film of VP on AlN (10-10) by ML-r²SCAN with HSE06 band edges (remark: this method failed a lab check) -> electron injection barrier 2.5 eV
ZrIr3 on diamond(001) by ML-r2SCAN -> interfacial energy 4.1 J/m²
tetragonal Ga2V4Sc2OF20 (space group I4/mmm) by ML-r²SCAN+U -> conduction-band effective mass 12 m_0
monoclinic TcNbO6 (space group P2_1/m) by ML-r2SCAN -> r2SCAN-calculated ε_inf 5.7